# A fitted model's guesses for real and hypothetical materials

We ran ML-r2SCAN+U and HSE06 on Ca2HfWO6 in P21/c and found that its ε$_{inf}$ is 4.66.

We ran ML-HSE06 on AgGaSiO4 in I-4 and found that its ε$_{inf}$ is 2.85.

When HgTaO3 in I4122 is calculated with ML-HSE06, the ε$_{inf}$ is 5.17.

When orthorhombic Li$_4$Al$_2$Ge$_5$Nb$_4$O$_{25}$ in Cmc2$_1$, No. 36 is calculated with ML-r2SCAN, the ε$_{inf}$ is 3.87.

When tetragonal SnCdTl$_2$S$_4$ in I-42m, No. 121 is calculated with ML-HSEsol, the ε$_{inf}$ is 6.98.

We ran ML-r2SCAN and r2SCAN+rVV10 on monoclinic AcBiS3 in P2_1/m and found that its ε$_{inf}$ is 8.3.

When cubic rubidium sulphide (Rb$_2$S) in Fm-3m, No. 225 is calculated with ML-r2SCAN and r2SCAN+rVV10, the ε$_{inf}$ is 3.02.

When Rb2GeTe3S12 in Amm2 is calculated with ML-r2SCAN, the electronic dielectric permittivity ε$_{el}$ (r2SCAN meta-GGA) is 5.59.